Estimates for ideal, clean interfaces

{"formula": "Ta2C(0001) [P-3m1]/CdBr2(0001) [P63mc] stack", "xc": "ML-predicted r2SCAN+rVV10", "remark": "this method failed a lab check: work of separation", "work of separation [J/m²]": 0.64}